Estimates, from a fitted model

Columns: ML-estimated volume per atom [Å^3]; ML-estimated linear thermal expansion coefficient [10⁻⁶/K]
SnBaLiF6 = 14.71 19
Fe2P15H4S2O6 = 17.73 13
Ni2.55Cu0.45Sn = 13.06 14
Ga3Nb2Er3 (space group P6_3/mcm) = 21.1 11
Ti2PS10 = 23.7 19
AgNdGe = 21.8 14
K12Ge3Si2I6O16 = 23.0 26
Ga3CuGePt = 16.21 14
InH9N3Br3 = 13.59 28
Ti5Sb4Rh2 = 19.08 10
Ta3Br8 = 26.7 22
TmSb2 = 26.4 13
Bi4Be3Cs6O12 = 20.4 21
GeAuS2 = 22.1 14
Gd0.85Sc0.15Co5 = 14.04 12
W3Sc11C18 = 11.70 8
K2Ba0.5Sr0.5Nb2O7 = 14.74 13
Re3Cu4EuSr8O24 = 12.74 10
SmCu2Au2 = 17.55 15
CaY2O4 = 13.82 11
Nb10Au7 = 17.39 9
Sr0.6Ba0.4CoO2.5 = 13.46 12
CsH3Sn4N2SO2 = 19.74 19
H24I6Li3O12Ru = 13.54 25